Estimated by a model fitted to DFT

* hafnium oxide (HfO2) (P21/c), As hopping between interstitial positions, monoclinic, 5+ charge state: ML-predicted HSE06 migration barrier 2.94 eV